Output of a DFT surrogate (not calculations)

## ordered Zr0.6Hf0.4N (space group P2/c)
ML-r2SCAN results
E_f: -1.93 eV/atom

## a-S21Lu17Se62
ML-r2SCAN with HSE06's shift results
remark: a learned potential made the glass; this method failed a lab check
estimated Tauc gap: 1.73 eV

## AlS in bilayer form
ML-r2SCAN+rVV10 results
remark: this method failed a lab check
separation work: 0.225 J/m²

## Na3LiHf2Se6 (space group C2/m)
ML-r2SCAN results
estimated E_gap: 1.90 eV

## BaWO4 (space group Pbcn), O_i defect
ML-r2SCAN with HSE06 band edges results
remark: further charges may be stable
(0/-) level relative to the valence band maximum: 2.98 eV

## PbHfO3/BaHf0.25Zr0.75O3 heterojunction, pseudomorphic on BiIn0.5Y0.5O3(001)
an ML model of a dielectric-dependent hybrid+SOC results
remark: this method failed a lab check
VBO (PbHfO3 relative to BaZr0.75Hf0.25O3): 1.05 eV

## amorphous Sb60Cr26Si14 oxide
ML-r2SCAN+rVV10 results
remark: a learned potential made the glass
per-atom formation energy: -1.87 eV/atom

## P63/mmc Er(10-11) on C2/c Ta2O5(100)
ML-r2SCAN+rVV10 results
remark: this method failed a lab check
interface separation energy: 3.29 J/m²